Estimates for ideal, clean interfaces

| Crystal | Functional | Remark | Work per unit area to separate the interface into two free surfaces [J/m²] |
|---|---|---|---|
| cubic Mo3Ga (111)/rhombohedral KDyS2 (0001) | ML-predicted r2SCAN+rVV10 | this method failed a lab check: work of separation | 0.5 |
| Cmcm CrB(010) on Fm-3m LaSb(100) | ML-predicted r2SCAN+rVV10 | - | 2.3 |
| tetragonal La2O2Te (101)/rhombohedral Ba2PCl (0001) | ML-predicted r2SCAN+rVV10 | - | 0.2 |
| cubic Co2FeAl (100)/hexagonal Zr (0001) | ML-predicted r2SCAN+rVV10 | - | 5.1 |
| SiC (110) [F-43m]/hexagonal InN (10-10) | ML-predicted r2SCAN+rVV10 | - | 2.4 |
| trigonal Ag2F (10-10)/tetragonal TaTe4 (100) | ML-predicted r2SCAN+rVV10 | - | 0.8 |
| trigonal Ti3O (10-10)/cubic Yb (110) | ML-predicted r2SCAN+rVV10 | - | 1.9 |
| R-3m AgScO2(01-12) on Pm-3m KMgF3(100) | ML-predicted r2SCAN+rVV10 | - | 0.7 |